ML estimates for known or invented materials (not simulated directly)

| Formula | Symmetry | Functional | Reflectance dip wavelength [nm] |
|---|---|---|---|
| SrSnTe3 | Pnma | ML-r2SCAN+rVV10 | 563 |
| UFe3Pt4 | I4/mmm, No. 139 | ML-r2SCAN | 532 |
| CaSc2NiC | P4/mmm, No. 123 | ML-r2SCAN | 594 |
| Ac4NSeS2 | P2/m, No. 10 | ML-r2SCAN | 528 |
| Ba4GaO | C2/m, No. 12 | ML-r2SCAN+U | 443 |
| Ba2CuSiGeRu | Pm, No. 6 | ML-r2SCAN | 495 |
| CuCr2 | Fm-3m, No. 225 | ML-r2SCAN | 526 |
| Sc5SiBi2 | Pbam | ML-r2SCAN+rVV10 | 527 |
| Ca2PtCr3Sn4 | P-4m2, No. 115 | ML-r2SCAN | 488 |
| Np6AlMoO12 | I-43m, No. 217 | ML-r2SCAN | 515 |
| GaZn2Ge | I-42d, No. 122 | ML-r2SCAN | 586 |
| Ti4Rh3Cu | P4/mmm, No. 123 | ML-r2SCAN | 519 |
| Au2Ni3Ga6 | P-62m | ML-r2SCAN | 473 |
| SrRhAlGa2 | I-4m2, No. 119 | ML-r2SCAN | 514 |
| Co2Rh | I4/mmm | ML-r2SCAN | 472 |
| La2YCoAl | P4/mmm, No. 123 | ML-r2SCAN | 465 |
| Ba2RhSnGe | C2/m, No. 12 | ML-r2SCAN | 499 |
| La6Ga36Cu5Ag10 | R-3m, No. 166 | ML-r2SCAN | 591 |
| SrRhPtSi2 | I-4m2, No. 119 | ML-r2SCAN | 455 |
| Cu2NiPdN | P4/mmm, No. 123 | ML-r2SCAN | 470 |
| Sc3Al11 | Immm, No. 71 | ML-r2SCAN | 510 |
| Au2AlBi2 | Cmc21, No. 36 | ML-r2SCAN | 535 |
| Ba2CaSn2Sb4 | C2/m, No. 12 | ML-r2SCAN+rVV10 | 628 |
| Ba3Mn2NiGe3 | F-43m | ML-r2SCAN | 488 |